Neural-network predictions for materials that may not exist (not simulated directly):

When IrCuAl2 (P4/mmm) is calculated with ML-r²SCAN, the daylight through a 10 nm film is 33.2 %.

We ran ML-r2SCAN+rVV10 on In<sub>2</sub>O<sub>2</sub>S<sub>2</sub>Zn (C2, no. 5) and found that its volume is 18.3 Å³ per atom.